Surrogate-model predictions

Compound; Method; Remark; Result
bcc Mo(111) on a tetragonal Ta2Si(112) substrate; estimated r2SCAN+rVV10; -; work per unit area to separate the interface into two free surfaces 4.89 J/m²
Fd-3m YPt2(100) on I4/mcm Cr5B3(001); estimated r2SCAN+rVV10; -; work per unit area to separate the interface into two free surfaces 4.07 J/m²
La(111)–4H-type SiC(10−10) interface; estimated r2SCAN+rVV10; this method failed its lab check; reversible work per unit area to separate the interface into two free surfaces 3.33 J/m²
P-62m TaN(10-11) on Cmcm NaAlF4(010); estimated r2SCAN+rVV10; this method failed a lab check: work of separation; work per unit area to separate the interface into two free surfaces 0.41 J/m²